formula	functional	unrelaxed interfacial cleavage energy [J/m^2]
monolayer WSSe (Se side down) on NiTe2	ML-r2SCAN+rVV10	0.30
monolayer MoS2 on Nb(100)	ML-r2SCAN+rVV10	3.17
Au(100)/ML BiOBr junction	ML-r2SCAN+rVV10	0.41
In(001)/ML SnS junction	ML-r2SCAN+rVV10	0.47
monolayer BiOI on RuO2(110)	ML-r2SCAN+rVV10	0.39
TaS2/ML MoTe2 junction	ML-r2SCAN+rVV10	0.36
TiTe2/ML SnS junction	ML-r2SCAN+rVV10	0.33
Mo(110)/ML MoSe2 junction	ML-r2SCAN+rVV10	1.56
monolayer SnS on Pd(100)	ML-r2SCAN+rVV10	2.48
CoSi2(110)/ML SnS junction	ML-r2SCAN+rVV10	1.46
IrTe2/ML WSi2N4 junction	ML-r2SCAN+rVV10	0.29
Zn(0001)/ML InSe junction	ML-r2SCAN+rVV10	0.35
Sb(0001)/ML WS2 junction	ML-r2SCAN+rVV10	0.25
Ta2Se/ML MoTe2 junction	ML-r2SCAN+rVV10	0.34
Sb(01-12)/ML MoSi2N4 junction	ML-r2SCAN+rVV10	0.31
Al(100)/ML BiOBr junction	ML-r2SCAN+rVV10	0.26
NiSi2(110)/ML WS2 junction	ML-r2SCAN+rVV10	0.36
IrO2(110)/ML BiOCl junction	ML-r2SCAN+rVV10	0.82
Td-MoTe2/ML GaSe junction	ML-r2SCAN+rVV10	0.23
Ir(100)/ML SnO junction	ML-r2SCAN+rVV10	2.82
monolayer GaTe on Cd(10-10)	ML-r2SCAN+rVV10	0.32
Zn(0001)/ML WSi2N4 junction	ML-r2SCAN+rVV10	0.38
Mg(10-10)/ML MoSSe (S side down) junction	ML-r2SCAN+rVV10	0.71
Ti2CCl2/ML MoTe2 junction	ML-r2SCAN+rVV10	0.27
NbSe2/ML SnSe junction	ML-r2SCAN+rVV10	0.44
1T-TaSe2/ML BiOI junction	ML-r2SCAN+rVV10	0.24
Nb(100)/ML BiOBr junction	ML-r2SCAN+rVV10	0.91
Ti2CCl2/ML BiOBr junction	ML-r2SCAN+rVV10	0.23
Co(0001)/ML GaSe junction	ML-r2SCAN+rVV10	0.81
Pt(100)/ML BiOI junction	ML-r2SCAN+rVV10	0.97
monolayer InSe on Rh(110)	ML-r2SCAN+rVV10	1.97
NbN(100)/ML MoTe2 junction	ML-r2SCAN+rVV10	1.15